# Predictions of a model fitted to DFT for known or invented materials (not first-principles results)

orthorhombic Be3Ga2N4 [Pnna] | ML-r²SCAN | static dielectric constant 12.9
Pt3Al on amorphous ZrO2 | ML-r²SCAN (remark: a learned potential made the glass) | unrelaxed work of separation 1.85 J/m²
amorphous SiO2/HfO2 with a mixed-oxide dipole layer (50% Mg, 50% Y) | ML-r²SCAN (remark: a learned potential made the glass; this method failed a lab check; the HfO2 is largely crystalline) | threshold shift -0.371 V
Pm-3m NdZn(100) on C2/m HgCdO2(11-1) | ML-r2SCAN+rVV10 with HSE06 band edges (remark: this method failed a lab check; 4f levels left out) | electron barrier -0.23 eV
C13H15O4P [P21] | ML-HSE06 | predicted band gap 4.82 eV
Cu (111) in contact with C54-structured TiSi2 (001) | ML-r2SCAN+rVV10 (remark: this method failed a lab check) | work of separation 3.19 J/m²
triclinic C10H17Cl5ORuS2 [P-1] | ML-r2SCAN+rVV10 | electron effective mass 9.0 m_e
non-crystalline Sb31Te54S15 | an ML model of a learned potential | density 5.65 g/cm³
trigonal In2TiWCu4O6N4 [P312] | ML-HSE06 | predicted band gap 2.22 eV
cubic Li2Zn3S4 [P-43m] | ML-r2SCAN+rVV10 (remark: without LO-TO splitting) | highest zone-center phonon 407 cm-1
trigonal MnB12S11O54 [P-3m1] | ML-HSE06 with spin-orbit coupling where it matters | electron effective mass 18.5 m_e
orthorhombic Ba7Cu16NiO24 [Pmm2] | ML-r2SCAN+U | predicted band gap 1.06 eV
Fe (110) in contact with corundum-structured In2O3 (11−20) | ML-r2SCAN+rVV10 with HSE06 band edges | electron barrier -0.68 eV
SbP15Se16 [Cm] | ML-r2SCAN+D4 | shear modulus 7.5 GPa
In0.5Ga0.5As0.0625Sb0.9375/In0.4375Al0.5625As0.6875Sb0.3125 heterojunction (substrate: GaSb(110)) | ML-HSE06+SOC (remark: this method failed a lab check) | electron barrier from the first layer into the second -0.12 eV
monoclinic Lu3Sc2CuPd2O12 [C2/c] | ML-r²SCAN | electron effective mass 3.0 m_e